The neutral Cu vacancy (V(Cu)) in CuSc2 in I4/mcm, #140 (Cu-rich) was studied in ML-DFT-r2SCAN, where its E_form equals 1.25 eV.